We used a machine-learned model to estimate what the named method would give for every value below; these are not calculations or measurements. Some random noise has been added.

When TiN(001) deposited over 8.7 S atoms per square nanometre on LaAlO₃(112̄0) (remark: this method failed a lab check: a work of adhesion's change between two substrates) is treated with ML-r²SCAN+rVV10, the relaxed work of separation (cost per unit area of detaching the film, with the impurity on the more favourable face) is about 0.5 J m⁻².
ML-r²SCAN+rVV10 | Mg(0001) on TiB(210) with B at a coverage of 0.56 ML trapped beneath the film (remark: this method has passed no lab check, and failed one on pairs that react) | work of separation (relaxed, with the impurity staying on whichever surface gives the lower energy) | 2.6 J m⁻²
Method: ML-r²SCAN; property: relaxed work of adhesion; structure: TiN(001) on LiTaO₃(112̄0) with 0.17 ML of N where the two meet (remark: not checked against measurements); value: 2.15 J m⁻².
For the Ta(110)/Ni₂Si(100) junction incorporating 7.7e14 atoms/cm² of Ti (remark: this method has passed no lab check, and failed one on pairs that react), the work of separation after relaxation at the ML-r²SCAN+rVV10 level of theory is about 4.8 J m⁻².
ML-r²SCAN puts the relaxed work of separation (impurity left on the energetically preferred surface) for the Cu(111)/β-gallia-type Ga₂O₃(100) interface with C impurities at 5.7e14 cm⁻² (remark: not checked against measurements) at 0.10 J m⁻².
Within the ML-r²SCAN+rVV10 approximation, the relaxed separation work for a film of Pd(111) on RuO₂(100) with F at a dose of 4.3e14 cm^-2 at the interface (remark: this method has passed no lab check, and failed one on pairs that react) takes the value 1.84 J m⁻².
If you need the interfacial work of separation for the W(110)/TiC(110) stack with 3.2 atoms of F per square nanometre between the layers (remark: this method has passed no lab check, and failed one on pairs that react), ML-r²SCAN+rVV10 gives about 3.0 J m⁻².
Estimated work of separation after relaxation for Sb(0001) on YB₆(111) with 9.5 atoms/nm² of F trapped beneath the film (remark: not checked against measurements) (ML-r²SCAN): 0.2 J m⁻².
Modelling Cu(111) in contact with MoO₂(1̄01) across an interface containing 9.9e14 atoms/cm² of O (remark: not checked against measurements) with ML-r²SCAN, one finds that the relaxed adhesion energy (work per area to split the interface, minimized over which surface keeps the impurity) is 1.69 J m⁻².
ML-r²SCAN+rVV10 puts the work of separation (relaxed, with the impurity staying on whichever surface gives the lower energy) for the Au(111)/B-ended W₂B(001) interface with H at a coverage of 0.85 ML (remark: this method has passed no lab check, and failed one on pairs that react) at 1.1 J m⁻².
